ML-DFT (r2SCAN) gives largely disordered Pb₃Ti/a-Al₂O₃, with 4.5 O/nm² at the interface (remark: a learned potential made the glass; this method failed a lab check) a WF_eff of 4.3 eV. ML-DFT (r2SCAN) gives the a-SiO₂/a-HfO₂ heterostructure with a ternary oxide interlayer of 50 cation% Ba and 50 cation% Cs (remark: a learned potential made the glass; this method failed a lab check; the HfO2 is largely crystalline) a Vt shift of -1.84 V. ML-r2SCAN+rVV10 gives monoclinic ordered SnSe₀.₅S₁.₅ (Cm) a G-modulus of 22 GPa. ML-r2SCAN+rVV10 predicts that orthorhombic AgYSrTe₃ (Cmcm) has an estimated VBM–CBM gap of 1.1 eV.